Machine-learning estimates, not calculations

## RuAl(110) on Sc2O3(110) (bixbyite structure)
ML-estimated r2SCAN+rVV10 results
remark: this method failed a lab check: a work of adhesion's change between two substrates
work of separation: 1.36 J/m²

## P63/mcm Zr5Al3C(10-10) on P-6m2 MoP(10-10)
ML-estimated r2SCAN+rVV10 results
work of separation: 3.35 J/m²

## film of NbIr(101) on CaBr₂(110)
ML-estimated r2SCAN+rVV10 results
remark: this method failed a lab check: work of separation
work of separation: 0.75 J/m²

## film of BaZrN₂(001) on LaOCl(001)
ML-estimated r2SCAN+rVV10 results
work of separation: 0.47 J/m²

## film of LuIr₂(100) on LaOCl(001)
ML-estimated r2SCAN+rVV10 results
remark: this method failed a lab check: work of separation
work of separation: 0.66 J/m²

## film of TaSb₂(101̄) on MgBe₂N₂(101̄1)
ML-estimated r2SCAN+rVV10 results
remark: this method failed a lab check: work of separation
work of separation: 0.52 J/m²

## film of Ta₂AlC(0001) on t-HfO₂(101)
ML-estimated r2SCAN+rVV10 results
remark: this method failed a lab check: work of separation
work of separation: 2.23 J/m²

## film of Be(0001) on PtSe₂(0001)
ML-estimated r2SCAN+rVV10 results
work of separation: 0.5 J/m²

## film of LaMg₃(100) on YSi(001)
ML-estimated r2SCAN+rVV10 results
work of separation: 1.87 J/m²

## Immm RbO(011) on P-3m1 SrMg2Bi2(0001)
ML-estimated r2SCAN+rVV10 results
work of separation: 0.46 J/m²

## film of hexagonal C(0001) on LiZn(100)
ML-estimated r2SCAN+rVV10 results
work of separation: 0.56 J/m²

## film of TaSi₂(101̄0) on PdS(101)
ML-estimated r2SCAN+rVV10 results
remark: this method failed a lab check: work of separation
work of separation: 2.83 J/m²

## Pm-3m Ca3SnO(110) on P-4m2 AlInAs2(112) [zincblende (110)]
ML-estimated r2SCAN+rVV10 results
work of separation: 1.03 J/m²

## film of Sr₂TiO₄(001) on Cu₂ZnGeS₄(001)
ML-estimated r2SCAN+rVV10 results
work of separation: 0.94 J/m²

## film of Al₂TiO₅(011) on RbDyS₂(0001)
ML-estimated r2SCAN+rVV10 results
work of separation: 0.25 J/m²

## Ccce AuSn4(001) on P63/mmc PtSn(10-10)
ML-estimated r2SCAN+rVV10 results
work of separation: 1.54 J/m²